La₆In₂ZrF (#225); ML-r2SCAN+rVV10; plasmonic quality factor −ε1/ε2 at 633 nm 0.38